## Ag3TaO4 [I4/mmm]
ML-r2SCAN+U results
maximum longitudinal phonon frequency at the Gamma point: 782 cm^-1

## Al2Zn3GaSn3Sb9 [P1]
ML-r2SCAN+rVV10 results
maximum longitudinal phonon frequency at the Gamma point: 313 cm^-1

## MgCdS2 [Pna21]
ML-r²SCAN results
maximum longitudinal phonon frequency at the Gamma point: 388 cm^-1

## NiSbO5 [C2/c]
ML-r2SCAN+U results
maximum longitudinal phonon frequency at the Gamma point: 905 cm^-1

## BaP₁₀O₁₅ [Cmce]
ML-r2SCAN+U results
maximum longitudinal phonon frequency at the Gamma point: 1113 cm^-1

## Al₈SnPbO₁₄ [Pmn2₁]
ML-r²SCAN results
maximum longitudinal phonon frequency at the Gamma point: 1009 cm^-1

## Ti₂Hg₄Os₂RuO₂₁ [P-1]
ML-r²SCAN results
maximum longitudinal phonon frequency at the Gamma point: 922 cm^-1

## KScF₄ [I4₁/a]
ML-r²SCAN results
maximum longitudinal phonon frequency at the Gamma point: 594 cm^-1

## Te₃Au₄SeS₄Cl₄ [P2₁/c]
ML-r2SCAN+rVV10 results
maximum longitudinal phonon frequency at the Gamma point: 398 cm^-1

## CdScInCl6 [P312]
ML-r2SCAN+rVV10 results
maximum longitudinal phonon frequency at the Gamma point: 333 cm^-1

## RbGeClO6 [P312]
ML-r²SCAN results
maximum longitudinal phonon frequency at the Gamma point: 924 cm^-1

## CaAl2PdO6 [R3]
ML-r²SCAN results
maximum longitudinal phonon frequency at the Gamma point: 754 cm^-1

## ScInF6 [R-3]
ML-r²SCAN results
maximum longitudinal phonon frequency at the Gamma point: 648 cm^-1

## Li₂(Se₂O₅)(SeO₃)₂ [Pc]
ML-r²SCAN results
maximum longitudinal phonon frequency at the Gamma point: 982 cm^-1

## BaGaCH [P3m1]
ML-r²SCAN results
maximum longitudinal phonon frequency at the Gamma point: 1443 cm^-1

## C₆H₂NF₅ [Cc]
ML-r2SCAN+rVV10 results
maximum longitudinal phonon frequency at the Gamma point: 3433 cm^-1

## ScGa₃O₆ [Cm]
ML-r²SCAN results
maximum longitudinal phonon frequency at the Gamma point: 785 cm^-1

## MgHgZn₂Te₄ [I-42m]
ML-r2SCAN+rVV10 results
maximum longitudinal phonon frequency at the Gamma point: 279 cm^-1

## Tl₂SiF₆ [P-3m1]
ML-r²SCAN results
maximum longitudinal phonon frequency at the Gamma point: 772 cm^-1

## SrMnO(ZrO₃) [Pnma]
ML-r2SCAN+U results
maximum longitudinal phonon frequency at the Gamma point: 726 cm^-1

## RaCe₂MnS₅ [I4/mcm]
ML-r2SCAN+rVV10 results
maximum longitudinal phonon frequency at the Gamma point: 379 cm^-1

## Cd₂TiSiAs₄ [I-4]
ML-r2SCAN+rVV10 results
maximum longitudinal phonon frequency at the Gamma point: 399 cm^-1

## Na2TiO3 [C2/c]
ML-r²SCAN results
maximum longitudinal phonon frequency at the Gamma point: 830 cm^-1

## AuAsO4 [P-1]
ML-r2SCAN+rVV10 results
maximum longitudinal phonon frequency at the Gamma point: 915 cm^-1